{"formula": "Pt3Cd2O8", "sg": "R-3m", "xc": "ML-r²SCAN", "static ε_r": 10}
{"formula": "SnKSi28P4", "sg": "F-43m", "xc": "ML-HSE06", "predicted band gap [eV]": 0.0}
{"formula": "TcVSi4", "sg": "P21/m", "xc": "ML-PBEsol", "room-temperature resistivity [uOhm cm]": 44}
{"formula": "TiZr21HfN30", "sg": "R-3m", "xc": "ML-r²SCAN", "formation energy from the elements [eV atom⁻¹]": -1.8}
{"formula": "P4/mmm MnIr(110) on P4mm PbTiO3(100)", "xc": "ML-r2SCAN+rVV10 with HSE06 band edges", "remark": "this method failed a lab check", "electron injection barrier [eV]": 0.6}
{"formula": "LaInCu2S4", "sg": "I-4", "xc": "ML-HSE06", "formation energy from the elements [eV atom⁻¹]": -1.1}
{"formula": "ZrZn2/Ge(111) Schottky contact", "xc": "ML-r2SCAN with HSE06 band edges", "remark": "this method failed a lab check", "electron injection barrier [eV]": 0.5}
{"formula": "Ti2SiC", "sg": "P63/mmc", "case": "neutral Si vacancy, Si-rich", "xc": "ML-r²SCAN", "defect formation enthalpy ΔH_f [eV]": 2.1}
{"formula": "Ba4Sb2O", "sg": "I4/mmm", "case": "(001) surface", "xc": "ML-r2SCAN+rVV10", "surface energy γ [J/m2]": 0.4}
{"formula": "ScCsSiS4", "sg": "P212121", "case": "temperature: 300 K", "xc": "ML-r2SCAN+rVV10", "isotopically pure lattice thermal conductivity [W/(m·K)]": 1.1}
{"formula": "AuPdSn6Ba2", "sg": "Fm-3m", "xc": "ML-r²SCAN", "formation energy from the elements [eV atom⁻¹]": -0.5}
{"formula": "PbS", "sg": "Fm-3m", "case": "(100) surface, from the bulk band edges", "xc": "ML-HSE06", "IP [eV]": 4.4}
{"formula": "ZnHf4C3", "sg": "P63/mmc", "case": "zinc–hafnium anti-site defect pair, charge: 0", "xc": "ML-r²SCAN", "swap energy ΔE_swap for two nearby atoms [eV]": 3.9}
{"formula": "HfC/AlN(10-10) Schottky contact", "xc": "ML-r²SCAN", "specific interfacial energy [J/m2]": 2.6}
{"formula": "CuPdMg2", "sg": "P4/mmm", "case": "(221) facet", "xc": "ML-r²SCAN", "surface energy γ [J/m2]": 1.2}
{"formula": "bilayer Co2IF(H2O)", "xc": "ML-r2SCAN+rVV10", "remark": "this method failed a lab check", "W_sep [J/m2]": 0.43}
{"formula": "single-layer α-In2Se3 (tetrahedral In down) in contact with Ag(111)", "xc": "ML-r2SCAN+rVV10", "work of adhesion W_adh for rigid separation [J/m2]": 0.5}
{"formula": "Ga2ZrGe", "sg": "Pnma", "xc": "ML-r²SCAN", "average linear thermal expansion coefficient at 300 K [ppm/°C]": 13}
{"formula": "Ru3Au on amorphous Al2O3", "xc": "ML-r²SCAN", "remark": "a learned potential made the glass", "work of adhesion W_ad for rigid separation [J/m2]": 0.9}
{"formula": "BeF2(10-10) deposited on Li3N(10-10)", "xc": "ML-r2SCAN+rVV10", "remark": "this method failed a lab check", "ideal work of separation [J/m2]": 1.6}
{"formula": "amorphous Al2O3/crystalline Zr3Be interface, with 7 interfacial O atoms per nm²", "xc": "ML-r²SCAN", "remark": "a learned potential made the glass", "work of adhesion W_ad for rigid separation [J/m2]": 2.4}
{"formula": "Mo7FeTa", "sg": "C2/m", "case": "(001) facet", "xc": "ML-r²SCAN", "surface energy γ [J/m2]": 3.0}
{"formula": "SnAu8S6", "sg": "Pna21", "case": "v_S^{0}, S-rich", "xc": "ML-HSE06", "defect formation enthalpy ΔH_f [eV]": 1.4}
{"formula": "Au2Cu2Ti3", "sg": "I4/mmm", "xc": "ML-r²SCAN", "free-carrier plasma frequency [eV]": 3.2}
{"formula": "Ba13O12", "sg": "I4/m", "case": "(120) facet", "xc": "ML-r²SCAN", "work function Φ [eV]": 2.3}
{"formula": "Fe5As3P2", "sg": "Imma", "xc": "ML-r²SCAN", "bulk modulus [GPa]": 113}
{"formula": "ZnGeP2", "sg": "I-42d", "case": "P_i", "xc": "ML-r2SCAN with HSE06 band edges", "remark": "further charges may be stable", "(0/−) thermodynamic transition level above the valence band edge [eV]": 1.2}
{"formula": "MgCa5O6", "sg": "C2/m", "case": "v_O", "xc": "ML-r2SCAN with HSE06 band edges", "remark": "further charges may be stable", "(+/0) thermodynamic transition level above the valence band edge [eV]": 4.0}
{"formula": "InSb0.3125P0.6875/In0.875Ga0.125As0.625P0.375, coherently strained to (001)-oriented InAs", "xc": "ML-HSE06 + SOC", "remark": "this method failed a lab check", "conduction-band offset (second layer minus the first layer) [eV]": -0.2}
{"formula": "Be2CaRb2Te4", "sg": "C2/m", "xc": "ML-r2SCAN+rVV10", "CBM effective mass [m0]": 0.5}
{"formula": "amorphous Al2O3/Hf3Sr interface, with 4.5 interfacial O atoms per nm²", "xc": "ML-r²SCAN", "remark": "a learned potential made the glass", "work of adhesion W_ad for rigid separation [J/m2]": 2.6}
{"formula": "Mg5Rb2P4", "sg": "Cmcm", "case": "(001) facet", "xc": "ML-RPBE", "RPBE E_ad(OH) [eV]": -0.2}